Ru3W (P63/mmc) | ML-PBEsol + spin-orbit coupling | bulk resistivity at room temperature 27.2 μΩ-cm
Th15Co20Pd8Au12C15 (Pmmm) | ML-r²SCAN | bulk resistivity at room temperature 60 μΩ-cm
GaRh5Ti4 (P4/mmm) | ML-r²SCAN | bulk resistivity at room temperature 47 μΩ-cm
HgTi5ZrN5 (I-4m2) | ML-GGA-PBEsol | bulk resistivity at room temperature 38.4 μΩ-cm
Ni3Ta9Ba2N8 (P312) | ML-GGA-PBEsol | bulk resistivity at room temperature 64 μΩ-cm
Ti2NbZn (P4/mmm) | ML-r²SCAN | bulk resistivity at room temperature 43.9 μΩ-cm
PtNi2Si (Fmmm) | ML-r²SCAN | bulk resistivity at room temperature 27.5 μΩ-cm
ReZr2B2 (P4/mbm) | ML-r²SCAN | bulk resistivity at room temperature 13.7 μΩ-cm
Cr3PtP4 (Pm) | ML-PBEsol + spin-orbit coupling | bulk resistivity at room temperature 83 μΩ-cm
In3AgLa3 (C2/m) | ML-PBEsol + spin-orbit coupling | bulk resistivity at room temperature 153 μΩ-cm
GaCoFe5Ge (Pmm2) | ML-r²SCAN | bulk resistivity at room temperature 21.0 μΩ-cm
CuMnGe (F-43m) | ML-GGA-PBEsol | bulk resistivity at room temperature 14.3 μΩ-cm
AuGeBi (P3m1) | ML-r²SCAN | bulk resistivity at room temperature 23.5 μΩ-cm
FeRhSi4 (R-3m) | ML-r²SCAN | bulk resistivity at room temperature 19.0 μΩ-cm
SnSc4Se3 (P4/mmm) | ML-r²SCAN | bulk resistivity at room temperature 40.4 μΩ-cm
La2RuTi8 (P4/mmm) | ML-r²SCAN | bulk resistivity at room temperature 111 μΩ-cm
AlAg2Y (Fm-3m) | ML-r²SCAN | bulk resistivity at room temperature 25.8 μΩ-cm
Zn46Zr13HfC3 (Fm-3m) | ML-r²SCAN | bulk resistivity at room temperature 82 μΩ-cm
ordered Zr0.25Ti0.75As (Pm-3m) | ML-r²SCAN | bulk resistivity at room temperature 35.5 μΩ-cm
ZnSc7ZrN5 (P-1) | ML-GGA-PBEsol | bulk resistivity at room temperature 38.9 μΩ-cm
Sr2ScPt7Si3 (I-4m2) | ML-GGA-PBEsol | bulk resistivity at room temperature 40.6 μΩ-cm
Hg2Te10Pd12Rh9 (P4/mmm) | ML-PBEsol + spin-orbit coupling | bulk resistivity at room temperature 56 μΩ-cm
Zn2Ba (P6/mmm) | ML-r²SCAN | bulk resistivity at room temperature 44.8 μΩ-cm
Ti2Hf8C5N5 (P6/mmm) | ML-r²SCAN | bulk resistivity at room temperature 26.0 μΩ-cm
Zn5Co2Mo5Rh12 (P4/mmm) | ML-r²SCAN | bulk resistivity at room temperature 25.7 μΩ-cm
GaHf2N (R-3m) | ML-r²SCAN | bulk resistivity at room temperature 25.0 μΩ-cm
TcZnNi2 (P4/nmm) | ML-r²SCAN | bulk resistivity at room temperature 18.4 μΩ-cm
CuLaGe3 (P2/m) | ML-r²SCAN | bulk resistivity at room temperature 42.9 μΩ-cm
Sn3Ta5 (I4/mcm) | ML-PBEsol + spin-orbit coupling | bulk resistivity at room temperature 88 μΩ-cm
Fe2Zn3PdCa3 (P-62m) | ML-r²SCAN | bulk resistivity at room temperature 51 μΩ-cm
Zn2SrSi (R-3m) | ML-r²SCAN | bulk resistivity at room temperature 29.5 μΩ-cm
RuCaS3 (Pnma) | ML-GGA-PBEsol | bulk resistivity at room temperature 127 μΩ-cm